Machine-learning estimates, not calculations

wurtzite GaN (P63mc), S on N's site next to Y on Ga's site; surrogate HSE06 hybrid DFT; complex binding energy (energy released on pairing) for S_{N}^{+} + Y_{Ga}^{0} ⇌ (S_{N}–Y_{Ga})^{+}: -0.15 eV
Ge, Bi–Au defect pair (BiGe–AuGe); surrogate HSE06 hybrid DFT; complex binding energy (energy released on pairing) for Au_{Ge}^{-} + Bi_{Ge}^{+} ⇌ (Au_{Ge}–Bi_{Ge})^{0}: 0.57 eV
baddeleyite-type HfO2, vanadium interstitial next to a Co interstitial; estimated HSE06 hybrid DFT; complex binding energy (energy released on pairing) for Fermi level at the host's own trapped hole's level: -1.53 eV
Si, Li–Bi defect pair (Li_{i}–Bi_{Si}); ML-estimated HSE06 hybrid DFT; complex binding energy (energy released on pairing) for Bi_{Si}^{+} + Li_{i}^{+} ⇌ (Bi_{Si}–Li_{i})^{2+}: -0.36 eV
2H-MoS2, O–K defect pair (O_{i}–K_{i}); ML-estimated HSE06 hybrid DFT; complex binding energy (energy released on pairing) for K_{i}^{+} + O_{i}^{0} ⇌ (K_{i}–O_{i})^{+}: 0.24 eV
ZnO, Li–Ca defect pair (LiZn–CaZn); ML-predicted HSE06 hybrid DFT; complex binding energy (energy released on pairing) for Ca_{Zn}^{0} + Li_{Zn}^{0} ⇌ (Ca_{Zn}–Li_{Zn})^{0}: 0.18 eV
α-Al2O3 (R-3c, No. 167), Cu–Cu defect pair (Cu_{i}–Cu_{i}); ML-predicted HSE06 hybrid DFT; complex binding energy (energy released on pairing) for Cu_{i}^{2+} + Cu_{i}^{2+} ⇌ (Cu_{i}–Cu_{i})^{4+}: -1 eV
AlN, N–Fe defect pair (N_{i}–Fe_{i}); ML-estimated HSE06 hybrid DFT; complex binding energy (energy released on pairing) for neutral pair from neutral constituents: 2.52 eV